ML-r2SCAN gives SrMn2O4 (Ibam) a conduction-band effective mass of 1.9 m_e. ML-r2SCAN+rVV10 gives KRb7Sn2Br12 (R-3c) a conduction-band effective mass of 1.4 m_e. ML-r2SCAN gives CaMgSbO4F (C2/c, monoclinic) a conduction-band effective mass of 0.5 m_e. ML-r2SCAN+U+rVV10 gives MnH10P4O16 (P-1) a conduction-band effective mass of 0.5 m_e. ML-r2SCAN gives barium hexafluoroplatinate(IV) (R-3, rhombohedral) a conduction-band effective mass of 4 m_e. ML-r2SCAN+rVV10 predicts that Y2(CO3)2(C2O4)·2H2O (Cmcm, orthorhombic) has a conduction-band effective mass of 5 m_e. ML-r2SCAN predicts that Cs2KAlCuF9 (P-1, triclinic) has a conduction-band effective mass of 20 m_e. ML-r2SCAN gives TlAl(CO3)2 (R-3, rhombohedral) a conduction-band effective mass of 1.3 m_e. ML-r2SCAN+rVV10 gives Mg3TiPb3O8 (Cc, monoclinic) a conduction-band effective mass of 0.7 m_e. ML-r2SCAN+rVV10 gives KNaAgSbS4 (I-4, tetragonal) a conduction-band effective mass of 0.5 m_e. ML-r2SCAN+rVV10 predicts that LiAg2SbSeS3 (Pmn21, orthorhombic) has a conduction-band effective mass of 0.27 m_e. ML-r2SCAN+rVV10 predicts that TaH15C6Se5N2O5 (C2/c, monoclinic) has a conduction-band effective mass of 4 m_e. ML-r2SCAN+U gives CaMn2(P2O7)2 (P1, triclinic) a conduction-band effective mass of 3 m_e. ML-r2SCAN+rVV10 gives C8F9ClB4O (P-1, triclinic) a conduction-band effective mass of 6 m_e. ML-r2SCAN predicts that Bi15ScO24 (Pm) has a conduction-band effective mass of 0.5 m_e. ML-r2SCAN gives thallous iodate (R3m, rhombohedral) a conduction-band effective mass of 0.6 m_e.